Machine-learning estimates, not calculations

ML-predicted HSE06 gives W at a site normally held by Hf with the Fe_i defect as its nearest neighbour in HfO2 (Pca21) a binding energy of the -3 complex of 1.04 eV.
ML-HSE06 predicts that a Ti_Si substitution beside fluorine replacing a silicon atom in 4H-SiC has a binding energy of the +3 complex of 0.38 eV.
surrogate HSE06 gives the nearest-neighbour configuration of the N-on-As substitution and one Hf atom in place of a host Ga atom in zinc-blende GaAs (remark: shallow levels aren't counted) a position of the 0/-1 level above the VBM of 1.22 eV.
surrogate HSE06 predicts that the Ca_C-C_i complex in cubic diamond (C) has a binding energy (positive if they attract) (Fermi level at the conduction band's bottom) of 1.54 eV.
surrogate HSE06 predicts that the Na interstitial adjacent to Ba occupying one Si site in α-quartz SiO2 has a binding energy (Fermi level at the conduction band's bottom) of 0.7 eV.
surrogate HSE06 predicts that C on Zn's site next to Ga on Zn's site in B4 ZnO has a pair binding energy (C_Zn(0) + Ga_Zn(+1) → C_Zn–Ga_Zn(+1)) of 0.28 eV.
estimated r2SCAN gives vacancy-assisted Bi on Ti sites (with V_Ti) in C54 TiSi2 a migration barrier of 4.23 eV.
ML-predicted HSE06 gives a complex of a Be_Zr substitution and P replacing an O atom in baddeleyite (ZrO2) (remark: shallow levels aren't counted) a +5/+3 level relative to the VBM of 1.56 eV.
ML-predicted HSE06 predicts that Ni substituting for Hf and a single Zr atom replacing Si side by side in HfSiO4 (I41/amd) has a defect-pair binding energy for Ni_Hf(-1) + Zr_Si(0) → Ni_Hf–Zr_Si(-1) of 0.66 eV.
estimated HSE06 predicts that Ga on P's site next to interstitial Na in zinc-blende InP has a binding energy at E_F = the conduction band's bottom of 0.77 eV.
estimated HSE06 gives a vacant Al site paired with Be occupying one Al site at nearest-neighbour distance in θ-Al2O3 (C2/m) a binding energy (positive if they attract) (Fermi level at the valence band's top) of 0.12 eV.
ML-predicted HSE06 gives the nearest-neighbour configuration of an interstitial Fe atom and the B_i defect in zinc-blende BAs a stabilization energy of the pair in B_i(-1) + Fe_i(0) → B_i–Fe_i(-1) of 1.22 eV.
ML-predicted HSE06 predicts that a P atom occupying a Ge site next to Te replacing a Ge atom in diamond-cubic Ge (Fd-3m) has a binding energy (attraction positive) for P_Ge(+1) + Te_Ge(+2) + e⁻ → P_Ge–Te_Ge(+2) of -0.26 eV.
ML-predicted HSE06 predicts that interstitial vanadium adjacent to substitutional Al in silicon (remark: shallow levels aren't counted) has a charge-state transition level (0/1+) referenced to the VBM of 0.88 eV.
surrogate HSE06 predicts that the Ti_Ga-C_i pair in β-Ga2O3 (C2/m) has a stabilization energy of the pair in Ti_Ga(+1) + C_i(+1) → Ti_Ga–C_i(+2) of -0.49 eV.
ML-HSE06 predicts that a complex of substitutional Cl on the O site and As substituting for O at nearest-neighbour separation in Si2N2O (Cmc21) (remark: shallow levels aren't counted) has a +2/+1 level, VBM-referenced of 0.7 eV.